Calculated results with some random noise added

According to approximate HSE06, the first-neighbour pair formed by one S atom in place of a host O atom and interstitial O in monoclinic HfO2 (remark: S_O–O_i(0) has rearranged away from the named sites) has a binding energy (positive if they attract) (between neutral defects) of 2.49 eV. According to approximate HSE06, the Pt interstitial with charge +2 in Al2O3 (space group C2/m) (θ-phase) has a diffusion barrier (along [0 1 0]) of 0.97 eV. According to approximate HSE06, the 1NN complex of O occupying one C site with the B-on-Si substitution in 4H-SiC (space group P63mc) has a ε(+1/0) above the valence band maximum of 3.07 eV. According to approximate HSE06, one Zr atom in place of a host Al atom adjacent to Zr at a site normally held by Al in wurtzite AlN has a binding energy in the neutral charge state of 1.17 eV.